# Learned estimates of DFT results

GaN(10-10) (P63mc) on a NbC(100) (Fm-3m) substrate by ML-r²SCAN+rVV10 (remark: this method failed a lab check) → W_sep 1.75 J m-2
K6PbI8 (#148), neutral I vacancy (VI), I-rich by ML-r²SCAN+rVV10 → formation energy 3.16 eV